Estimated by a model fitted to DFT

alpha-quartz silicon dioxide (space group P3_221, trigonal), pair made of a Be-on-Si substitution and a Lu-on-Si substitution
functional: estimated HSE06
remark: shallow levels aren't counted
(2-/3-) level relative to the valence band maximum: 4.98 eV

c-indium(III) oxide, pair made of a Mn-on-In substitution and a N-on-O substitution
functional: ML-estimated HSE06
remark: shallow levels aren't counted
(+/0) level relative to the valence band maximum: 1.76 eV

CaF2 (calcium fluoride) (space group Fm-3m, cubic), pair made of a K-on-Ca substitution and a Te-on-F substitution
functional: ML-HSE06
remark: shallow levels aren't counted
(4+/2+) level relative to the valence band maximum: 1.6 eV

cubic gallium(III) arsenide, pair made of a Sr-on-Ga substitution and the Fe interstitial
functional: surrogate HSE06
remark: shallow levels aren't counted
(0/-) level relative to the valence band maximum: 1.08 eV

silicon-I, pair made of the Co interstitial and the Co interstitial
functional: ML-estimated HSE06
remark: shallow levels aren't counted
(+/0) level relative to the valence band maximum: 0.77 eV

wurtzite aluminum nitride, pair made of a Te-on-N substitution and the Fe interstitial
functional: ML-estimated HSE06
remark: shallow levels aren't counted
(+/0) level relative to the valence band maximum: 5.08 eV

4H-SiC (space group P63mc), Cl on C's site next to N on C's site
functional: estimated HSE06
remark: shallow levels aren't counted
(4+/3+) level relative to the valence band maximum: 1.23 eV

β-Ga2O3 (space group C2/m), Ta on Ga's site next to interstitial Cr
functional: surrogate HSE06
remark: shallow levels aren't counted
(4+/3+) level relative to the valence band maximum: 2.2 eV

α-Al2O3 (space group R-3c), Mg on Al's site next to Na on Al's site
functional: estimated HSE06
remark: shallow levels aren't counted
(2+/+) level relative to the valence band maximum: 0.24 eV

rhombohedral LaAlO3 (space group R-3c), Mo on Al's site next to Zr on Al's site
functional: ML-HSE06
remark: shallow levels aren't counted
(0/-) level relative to the valence band maximum: 5.3 eV

InGaZnO4 (IGZO) (space group P2/m, monoclinic), pair made of a P-on-Ga substitution and a Sc-on-Zn substitution, ordered alloy structure
functional: ML-HSE06
remark: shallow levels aren't counted
(3+/+) level relative to the valence band maximum: 2.55 eV

wurtzite GaN (space group P63mc), In on Ga's site next to a vacancy of N
functional: ML-estimated HSE06
remark: shallow levels aren't counted
(3+/2+) level relative to the valence band maximum: 0.16 eV

h-boron nitride (space group P6_3/mmc, hexagonal), pair made of a Ca-on-B substitution and a Se-on-N substitution
functional: surrogate HSE06
remark: shallow levels aren't counted
(+/0) level relative to the valence band maximum: 1.45 eV

diamond-cubic Ge (space group Fd-3m), Bi on Ge's site next to Na on Ge's site
functional: surrogate HSE06
remark: shallow levels aren't counted
(-/2-) level relative to the valence band maximum: 0.47 eV

2H-tungsten diselenide, pair made of a Cl-on-Se substitution and the Be interstitial
functional: ML-HSE06
remark: shallow levels aren't counted
(+/0) level relative to the valence band maximum: 1.2 eV

monoclinic hafnia (space group P2_1/c, monoclinic), pair made of a Mn-on-Hf substitution and a Zr-on-Hf substitution
functional: surrogate HSE06
remark: shallow levels aren't counted
(2-/3-) level relative to the valence band maximum: 5.1 eV

wurtzite zinc(II) oxide (space group P6_3mc, hexagonal), pair made of an Ag-on-Zn substitution and a Sb-on-Zn substitution
functional: surrogate HSE06
remark: shallow levels aren't counted
(2+/+) level relative to the valence band maximum: 1.92 eV

wurtzite beryllia (space group P6_3mc, hexagonal), pair made of a La-on-Be substitution and a Li-on-Be substitution
functional: ML-HSE06
remark: shallow levels aren't counted
(2+/+) level relative to the valence band maximum: 0.04 eV

ordered Hf0.5Zr0.5O2 (space group Pc, monoclinic), pair made of an O-on-Hf antisite and a P-on-O substitution, ordered alloy structure
functional: ML-predicted HSE06
remark: shallow levels aren't counted
(+/-) level relative to the valence band maximum: 3.21 eV

zinc-blende AlAs (space group F-43m), Nb on Al's site next to interstitial vanadium (V, which isn't a vacancy)
functional: ML-estimated HSE06
remark: shallow levels aren't counted
(0/-) level relative to the valence band maximum: 1.98 eV

sinoite (disilicon dinitride oxide), pair made of a Hf-on-Si substitution and a Mg-on-Si substitution
functional: ML-HSE06
remark: shallow levels aren't counted
(0/-) level relative to the valence band maximum: 1.63 eV

monoclinic ZrO2 (space group P21/c), Lu on Zr's site next to Si on Zr's site
functional: ML-HSE06
remark: shallow levels aren't counted
(0/-) level relative to the valence band maximum: 0.93 eV

rutile TiO2 (space group P42/mnm), As on Ti's site next to N on O's site
functional: ML-estimated HSE06
remark: shallow levels aren't counted
(0/2-) level relative to the valence band maximum: 2.95 eV

alpha-quartz GeO2 (space group P3121), Hf on Ge's site next to interstitial Be
functional: surrogate HSE06
remark: shallow levels aren't counted
(2+/0) level relative to the valence band maximum: 4.4 eV

cubic indium(III) phosphide (space group F-43m, cubic), pair made of a Sn-on-In substitution and the Cu interstitial
functional: ML-HSE06
remark: shallow levels aren't counted
(2+/+) level relative to the valence band maximum: 1.32 eV

cassiterite (stannic oxide), pair made of an Al-on-Sn substitution and a Se-on-O substitution
functional: ML-HSE06
remark: shallow levels aren't counted
(5+/3+) level relative to the valence band maximum: 0.42 eV

HfSiO4 (space group I41/amd), C on O's site next to Zr on Si's site
functional: surrogate HSE06
remark: shallow levels aren't counted
(4+/2+) level relative to the valence band maximum: 2.5 eV

Cu2O (copper(I) oxide) (space group Pn-3m, cubic), pair made of a Li-on-Cu substitution and the H interstitial
functional: ML-predicted HSE06
remark: shallow levels aren't counted
(0/-) level relative to the valence band maximum: 1.52 eV

hexagonal lanthana, pair made of a F-on-O substitution and a Nb-on-La substitution
functional: estimated HSE06
remark: shallow levels aren't counted
(2-/3-) level relative to the valence band maximum: 5.12 eV

B1 magnesia, pair made of the F interstitial and the vanadium interstitial
functional: ML-HSE06
remark: shallow levels aren't counted
(0/-) level relative to the valence band maximum: 5.99 eV

zircon (ZrSiO4), pair made of a Ni-on-Si substitution and the Mn interstitial
functional: ML-HSE06
remark: shallow levels aren't counted
(0/-) level relative to the valence band maximum: 4.12 eV